According to ML-hybrid DFT (HSE06), Ni4W2Ge3C3 [C2/c] has a predicted band gap of 0.0 eV. At the ML-hybrid DFT (HSE06) level, C₁₈H₇F₅ [C2/c] shows a predicted band gap of 3.0 eV. At the ML-hybrid DFT (HSE06) level, C₁₂H₁₂CuF₁₀O₆ [P1̄] shows a predicted band gap of 4.4 eV. At the ML-QSGW level, GaB₂PN₂ [P2₁] shows a predicted band gap of 3.5 eV. At the ML-hybrid DFT (HSE06) level, SnCa₃S [Imma] shows a predicted band gap of 0.5 eV. At the ML-hybrid DFT (HSE06) level, CaCs₂H₄ [I4/mmm] shows a predicted band gap of 4.1 eV. At the ML-hybrid DFT (HSE06) level, Rb₃Ba₄Si₆AuS₁₃ [C2/m] shows a predicted band gap of 2.8 eV. At the ML-hybrid DFT (HSE06) level, Cs₃TeF [Pm3̄m] shows a predicted band gap of 3.1 eV.